Calculated results with some random noise added

According to approximate r²SCAN, diffusion of interstitial Sb in corundum aluminum oxide (q = +5) (remark: In r2SCAN a form with the displaced host atom further from the guest, or the host further rearranged, lies up to 0.7 eV below the lowest compact form) has an E_m (3D) of 5.05 eV.